Surrogate-model predictions

Q: What does ML-estimated r²SCAN+rVV10 give for hexagonal Hf(10-11) on tetragonal BaNb4O6(001)?
A: The work of separation is 2.82 J/m^2.

Task: estimate the ML-estimated r²SCAN+rVV10 result for cubic BeTe(110) on tetragonal RbAlF4(100).
Answer: work of separation 0.5 J/m^2

Q: What does ML-estimated r²SCAN+rVV10 give for rhombohedral Bi3Se4(0001) on orthorhombic ZnAs(100) (remark: this method failed a lab check: work of separation)?
A: The work of separation is 0.56 J/m^2.

Q: What does ML-estimated r²SCAN+rVV10 give for LaAlO3(11−20) covered by Cu(001) (remark: this method failed a lab check: a work of adhesion's change between two substrates)?
A: The work of separation is 1.19 J/m^2.

Task: estimate the ML-estimated r²SCAN+rVV10 result for C2/m CoGe(110) on R-3m LiPb(10-11).
Answer: work of separation 1.73 J/m^2

Q: What does ML-estimated r²SCAN+rVV10 give for rhombohedral Ti5Al2C3(0001) on cubic Rh2P(110)?
A: The work of separation is 4.53 J/m^2.

Task: estimate the ML-estimated r²SCAN+rVV10 result for cubic ZrB12(110) on tetragonal TaRu(110).
Answer: work of separation 4.71 J/m^2

Task: estimate the ML-estimated r²SCAN+rVV10 result for hexagonal MoP(0001) on tetragonal HfSiO4(101) (remark: this method failed a lab check: work of separation).
Answer: work of separation 1.79 J/m^2

Q: What does ML-estimated r²SCAN+rVV10 give for Ta-terminated tungsten carbide-type TaN(0001) covered by Pd(001) (remark: this method has passed no lab check, and failed one on pairs that react)?
A: The work of separation is 5.88 J/m^2.

Q: What does ML-estimated r²SCAN+rVV10 give for orthorhombic HfGe2(010) on cubic LaS(100)?
A: The work of separation is 1.96 J/m^2.

Task: estimate the ML-estimated r²SCAN+rVV10 result for hexagonal Ru2B3(10-12) on TaN(10-11) [P-6m2].
Answer: work of separation 4.48 J/m^2

Q: What does ML-estimated r²SCAN+rVV10 give for rhombohedral TlSbTe2(10-14) on cubic PbTe(100)?
A: The work of separation is 0.72 J/m^2.

Q: What does ML-estimated r²SCAN+rVV10 give for cubic LaMg(110) on cubic PbTiO3(110) (remark: this method failed a lab check: work of separation)?
A: The work of separation is 3.17 J/m^2.

Task: estimate the ML-estimated r²SCAN+rVV10 result for diamond-type C(110) covered by Zn(0001) (remark: this method failed its lab check).
Answer: work of separation 2.5 J/m^2

Task: estimate the ML-estimated r²SCAN+rVV10 result for SnO2-terminated BaSnO3(001) covered by AgMg(110) (remark: this method failed a lab check: a work of adhesion's change between two substrates).
Answer: work of separation 2.07 J/m^2

Task: estimate the ML-estimated r²SCAN+rVV10 result for tetragonal OsAl2(001) on cubic Cs2PtCl6(100).
Answer: work of separation 0.29 J/m^2

Q: What does ML-estimated r²SCAN+rVV10 give for P4/mmm TiAl(101) on Cmcm YSi(001)?
A: The work of separation is 2.25 J/m^2.

Q: What does ML-estimated r²SCAN+rVV10 give for cubic ScAs(100) on orthorhombic Sr2Sn(001) (remark: this method failed a lab check: work of separation)?
A: The work of separation is 0.83 J/m^2.

Task: estimate the ML-estimated r²SCAN+rVV10 result for tetragonal NbTe4(100) on orthorhombic NiGe(011).
Answer: work of separation 0.71 J/m^2

Task: estimate the ML-estimated r²SCAN+rVV10 result for monoclinic NbAs2(001) on orthorhombic GdAlO3(110) (remark: this method failed a lab check: work of separation).
Answer: work of separation 1.68 J/m^2

Q: What does ML-estimated r²SCAN+rVV10 give for cubic Pd(100) on tetragonal WSi2(001)?
A: The work of separation is 4.83 J/m^2.

Q: What does ML-estimated r²SCAN+rVV10 give for cubic PdGa(111) on cubic Ni(110)?
A: The work of separation is 3.69 J/m^2.

Q: What does ML-estimated r²SCAN+rVV10 give for I-42m Cu2CdGeTe4(110) on R-3m Sb2Te3(0001)?
A: The work of separation is 0.3 J/m^2.

Q: What does ML-estimated r²SCAN+rVV10 give for hexagonal Ti(0001) on orthorhombic Rb2Se3(110) (remark: this method failed a lab check: work of separation)?
A: The work of separation is 2.21 J/m^2.

Task: estimate the ML-estimated r²SCAN+rVV10 result for cubic Au(110) on tetragonal Na2HgO2(110) (remark: this method failed a lab check: work of separation).
Answer: work of separation 0.9 J/m^2

Q: What does ML-estimated r²SCAN+rVV10 give for hexagonal LaSeF(0001) on rhombohedral ZnGeO3(0001)?
A: The work of separation is 1.08 J/m^2.

Q: What does ML-estimated r²SCAN+rVV10 give for orthorhombic Y3Ge5(001) on hexagonal MoSe2(0001) (remark: this method failed a lab check: work of separation)?
A: The work of separation is 0.38 J/m^2.

Task: estimate the ML-estimated r²SCAN+rVV10 result for cubic Li3Sb(111) on tetragonal TlSe(100).
Answer: work of separation 0.81 J/m^2

Task: estimate the ML-estimated r²SCAN+rVV10 result for tetragonal WB(001) on orthorhombic SrIn2O4(101) (remark: this method failed a lab check: work of separation).
Answer: work of separation 1.66 J/m^2

Task: estimate the ML-estimated r²SCAN+rVV10 result for orthorhombic PdSi(011) on cubic TbZn(100).
Answer: work of separation 3.28 J/m^2

Q: What does ML-estimated r²SCAN+rVV10 give for hexagonal ZrNi3(0001) on monoclinic ZnSiO3(100) (remark: this method failed a lab check: work of separation)?
A: The work of separation is 2.4 J/m^2.

Task: estimate the ML-estimated r²SCAN+rVV10 result for tetragonal TaTe4(100) on tetragonal CuGaSe2(110) (remark: this method failed a lab check: work of separation).
Answer: work of separation 0.27 J/m^2